Machine-learning estimates, not calculations

ML-estimated r2SCAN+rVV10 gives the rhombohedral La2GeI2(0001)/cubic ceria(111) interface a work of separation W_sep of 0.3 J/m².
ML-estimated r2SCAN+rVV10 predicts that the tetragonal titanium diantimonide (110)/cubic yttrium dihydride (111) interface has a work of separation W_sep of 1.5 J/m².
ML-estimated r2SCAN+rVV10 gives the orthorhombic perovskite-type lanthanum indate (010)/ruthenium aluminide (110) interface (remark: this method failed a lab check: a work of adhesion's change between two substrates) a work of separation W_sep of 2.5 J/m².
ML-estimated r2SCAN+rVV10 predicts that the scheelite calcium tungstate (001)/orthorhombic calcium titanate (010) interface has a work of separation W_sep of 1.5 J/m².
ML-estimated r2SCAN+rVV10 gives Fm-3m LaMg3(100) on R-3m Bi(0001) a work of separation W_sep of 1.4 J/m².
ML-estimated r2SCAN+rVV10 predicts that the hexagonal Pt2Si3(0001)/bcc tantalum(100) interface has a work of separation W_sep of 4.4 J/m².
ML-estimated r2SCAN+rVV10 predicts that Fddd TiSi2(010) on Pm-3m RuAl(111) has a work of separation W_sep of 5.2 J/m².
ML-estimated r2SCAN+rVV10 gives P-3m1 NiTe2(0001) on P6222 NbSi2(10-10) a work of separation W_sep of 1.7 J/m².